Throughout this document, values are a machine-learned model's estimates of what the named functional would produce, not calculations or measurements. Some random noise has been added.

System: substitutional Al at the interface of LaIr2 on Si(110) (remark: an idealized interface); functional: ML-predicted r2SCAN; bulk-to-interface transfer energy (dopant energy at the best interface site minus that in the semiconductor): -1.6 eV.
Here the minimum segregation energy (interface minus semiconductor interior, at the most favourable site) for a substitutional Be atom located at the SiGe(001)/Re boundary (remark: an idealized interface) is given by ML-predicted r2SCAN as about -1.19 eV.
Based on ML-predicted r2SCAN, the impurity-modified work of separation for Ti(0001) bonded to orthorhombic perovskite-type LaScO3(010) with 6.1 atoms of S per square nanometre in between (remark: not checked against measurements) is estimated at 1.4 J/m².
This section concerns the Au(001)/SiO2(110) (rutile structure) interface after the addition of 0.83 ML of Cl (remark: this method failed a lab check: a work of adhesion's change between two substrates), whose work of separation in ML-predicted r2SCAN+rVV10 is 0.7 J/m².
What does ML-predicted HSE06 give for the neutral complex binding energy of Ba occupying one Zn site immediately neighbouring the Sn_Zn substitutional defect in ZnO? 0.7 eV.
The dopant segregation energy (positive if the dopant prefers the semiconductor interior to every interface site) obtained with ML-predicted r2SCAN for Ag at an interstitial site where ZrSi (FeB type) meets Si(110) (remark: an idealized interface) is about -1.3 eV.
Entry for HfO2(101) (tetragonal zirconia structure) coated with TiAl(101), with C at 12.3 atoms per nm² at the boundary (remark: not checked against measurements): ML-predicted r2SCAN relaxed separation work (lower of the values for leaving the impurity on the film or on the substrate) = about 0.01 J/m².
Entry for an overlayer of Ag(111) on ZrN(001) (rock salt structure) with N at a dose of 1.4e15 cm^-2 at the buried interface (remark: not checked against measurements): ML-predicted r2SCAN relaxed work of separation (cost per unit area of detaching the film, with the impurity on the more favourable face) = about 0.19 J/m2.
Note that the ML-predicted r2SCAN relaxed adhesion energy (work per area to split the interface, minimized over which surface keeps the impurity) for the TiN(001)/ReB2(11-20) (rhenium diboride structure) boundary decorated with F at a coverage of 0.38 ML (remark: not checked against measurements) is 0.5 J/m².
Method: ML-predicted HSE06; property: pair binding energy (energy of the isolated neutral defects minus that of the neutral pair); structure: a defect pair in α-Al2O3 with the W_i defect next to an extra Ti atom between lattice sites; value: 0.81 eV.
As for the Pd3B (relaxed from COD 1511295)/Si(001) heterointerface hosting S at a site normally held by Si (remark: an idealized interface), the dopant segregation energy with ML-predicted r2SCAN comes out at -2.0 eV.
In the ML-predicted r2SCAN description of the Ti_i defect at the interface between Cr (bcc) and SiGe(110) (remark: an idealized interface), the segregation energy (minimum dopant energy over interface sites minus its energy within the semiconductor) is -1.9 eV.
The predicted binding energy (energy released when two neutral defects form a neutral pair) for Ag occupying one Si site paired with P at a site normally held by Si at nearest-neighbour distance in SiGe, ordered as zinc blende (the real alloy is random), using ML-predicted HSE06, is about 0.98 eV.
